formula; symmetry; case; method; formation energy of a close antisite pair [eV]
Ag₆Ta₁₂YLa₃N₂; Pmm2; Ta–Y antisite pair, charge: 0; ML-r2SCAN; 1.4
O₅Si₃; I4/mcm; O–Si antisite pair, charge: 0; ML-r2SCAN; 9.2